Task: estimate the ML-r²SCAN+rVV10 result for a film of LiPb(11-20) (R-3m) on NdPdBi(110) (F-43m) (remark: this method failed a lab check).
Answer: work of separation 1.31 J/m²

Task: estimate the ML-r²SCAN+rVV10 result for a film of MoP(10-11) (P-6m2) on SrO(100) (Fm-3m), fit 2 (remark: this method failed a lab check).
Answer: work of separation 1.10 J/m²

Task: estimate the ML-r²SCAN+rVV10 result for a film of YSi2(10-11) (P6/mmm) on CdSe(10-10) (P63mc) (remark: this method failed a lab check).
Answer: work of separation 0.66 J/m²

Task: estimate the ML-r²SCAN+rVV10 result for a film of MgCl2(0001) (P-3m1) on TaC(100) (Fm-3m) (remark: this method failed a lab check).
Answer: work of separation 0.36 J/m²

Task: estimate the ML-r²SCAN+rVV10 result for a film of ZnO(10-10) (P63mc) on SrTiO3(110) (Pm-3m), fit 3 (remark: this method failed a lab check).
Answer: work of separation 1.23 J/m²

Task: estimate the ML-r²SCAN+rVV10 result for a film of CuAlO2(10-10) (P63/mmc) on La2O2Se(01-11) (P-3m1) (remark: this method failed a lab check).
Answer: work of separation 0.74 J/m²

Task: estimate the ML-r²SCAN+rVV10 result for a film of LaBi(100) (Fm-3m) on Ti3AlC(100) (Pm-3m) (remark: this method failed a lab check).
Answer: work of separation 1.71 J/m²

Task: estimate the ML-r²SCAN+rVV10 result for a film of MgS(100) (Fm-3m) on Na2Te(110) (Fm-3m) (remark: this method failed a lab check).
Answer: work of separation 0.32 J/m²

Q: What does ML-r²SCAN+rVV10 give for a film of WS2(0001) (P63/mmc) on Ca2Si(100) (Pnma) (remark: this method failed a lab check)?
A: The work of separation is 0.66 J/m².

Q: What does ML-r²SCAN+rVV10 give for a film of Ti2N(210) (P42/mnm) on RbLuO2(0001) (R-3m) (remark: this method failed a lab check)?
A: The work of separation is 0.36 J/m².

Task: estimate the ML-r²SCAN+rVV10 result for Fm-3m Rh(100) on P212121 KAs(001) (remark: this method failed a lab check).
Answer: work of separation 1.62 J/m²

Q: What does ML-r²SCAN+rVV10 give for a film of WSi2(110) (I4/mmm) on CuGaTe2(110) (I-42d) (remark: this method failed a lab check)?
A: The work of separation is 1.44 J/m².

Q: What does ML-r²SCAN+rVV10 give for P4/mcc TaTe4(100) on I4/m Ga2Te5(121) (remark: this method failed a lab check)?
A: The work of separation is 0.30 J/m².

Q: What does ML-r²SCAN+rVV10 give for a film of ScTaO4(010) (P2/c) on SrGa2Te4(010) (Cccm) (remark: this method failed a lab check)?
A: The work of separation is 0.53 J/m².

Q: What does ML-r²SCAN+rVV10 give for a film of ZnS(110) (F-43m) on Sr3SnO(110) (Pm-3m) (remark: this method failed a lab check)?
A: The work of separation is 0.89 J/m².

Task: estimate the ML-r²SCAN+rVV10 result for a film of V2AlC(0001) (P63/mmc) on CrCl3(0001) (R-3) (remark: this method failed a lab check).
Answer: work of separation 1.57 J/m²